Estimates, from a fitted model

Each compound, then its ML-estimated E_g [eV]
KZnBiSe₃ is 1.39
Rb0.6Cs0.4SbSe2 is 1.65
Mn(CO)₂ is 3.39
Cu₀.₇₅Ag₀.₂InTe₁.₈Se₀.₂ is 0.90
NiPSe2.95Te0.05 is 1.30
Li₄.₆Ga₀.₄TeO₆ is 4.69
ScAl₀.₀₁ZnRh₀.₉₉O₄ is 2.55
Eu0.01Ho0.99O3Sc (space group Pnma) is 5.88
CsBi(SeO₃)₂ is 3.59
CsYZnS₃ is 3.32
CaNd₄O₁₅Si₄ (space group P3̄c1, trigonal) is 6.49
cadmium nitride is 0.41
Al₂FeSe₄ (space group C2/m, monoclinic) is 1.76
Pr6TaAlO13 is 4.48
Sn0.2Ca0.8S is 2.55
Ga₀.₈₇₈In₀.₁₂₂Sb₀.₉P₀.₁ is 0.67